Approximate values: calculated results with some random noise added.

Here the metastable transition level below conduction band (+3/+2) for a nearest-neighbor S_O–Zn_Ga pair in β-Ga₂O₃ (No. 12) is given by approximate HSE06 hybrid DFT as about 1.78 eV.
Using approximate r2SCAN meta-GGA, we find that the segregation energy per defect for the Ru (314̄0) GB with interstitial C (site 2) and two Ru vacancies (loose and tight sites) is about -1.09 eV.
Within approximate r2SCAN meta-GGA, the migration barrier (in all three dimensions) for Ca migration by the interstitial mechanism in Ge (Fd-3m, diamond-cubic, charge +2) comes to about 1.6 eV.
The approximate PBE0 binding energy (positive if they attract) (Mg_Zn(0) + F_i(-1) → Mg_Zn–F_i(-1)) for a nearest-neighbor Mg_Zn–Fᵢ pair in monoclinic ZnGaInO₄ (No. 10, compositionally ordered alloy) (remark: Mg_Zn–F_i can rearrange into a lower defect; F_i can rearrange into a lower defect) is about 0.02 eV.
Next is the hexagonal Pt₂Ge (101̄0)/cubic LaSe (100) interface, where approximate r2SCAN+rVV10 puts the work of separation at about 1.8 J/m².
